Estimated by a model fitted to DFT

Task: estimate the surrogate HSE06 result for S incorporated on the O sublattice neighboring a vanadium interstitial in monoclinic HfO2 (space group #14) (remark: shallow levels aren't counted).
Answer: (2+/+) charge transition level above the VBM 3.11 eV